Ca3Nb2O7 (P2/c)
functional: ML-r²SCAN
estimated band gap: 0.00 eV

Cd2Zr2GeSiAs2 (P-4m2)
functional: ML-r²SCAN
estimated band gap: 0.00 eV

C28H28CoN2O6 (P-1)
functional: ML-r²SCAN+rVV10
estimated band gap: 1.45 eV

Zn4PAsI2 (I-42m)
functional: ML-r²SCAN+rVV10
estimated band gap: 1.89 eV

Nb4FeTe2Se6 (C2/m)
functional: ML-r²SCAN
estimated band gap: 0.00 eV

PtTiF6 (C2/m)
functional: ML-r²SCAN
estimated band gap: 1.68 eV

Li3GaP2 (Cmce)
functional: ML-r²SCAN+rVV10
estimated band gap: 1.50 eV

OCu2Si (P6_3/mmc)
functional: ML-r²SCAN
estimated band gap: 0.00 eV